film of a-In0.6Ti0.4O1.7 on InP / ML-r2SCAN with hybrid band edges (remark: a learned potential made the glass; this method failed a lab check) / conduction band offset (In0.6Ti0.4O1.7 minus InP): 0.62 eV
film of a-P0.6B0.4O2.1 on 4H-SiC / ML-r2SCAN with hybrid band edges (remark: a learned potential made the glass; this method failed a lab check) / conduction band offset (P0.6B0.4O2.1 minus 4H-SiC): 4.61 eV
film of a-Nd0.6Al0.4O1.5 on 4H-SiC / ML-r2SCAN with hybrid band edges (remark: a learned potential made the glass; this method failed a lab check; 4f levels left out) / conduction band offset (Nd0.6Al0.4O1.5 minus 4H-SiC): 0.56 eV
film of a-Ti0.9Ta0.1O2.05 on SiGe3 / ML-r2SCAN with hybrid band edges (remark: a learned potential made the glass; this method failed a lab check) / conduction band offset (Ti0.9Ta0.1O2.05 minus SiGe3): 0.76 eV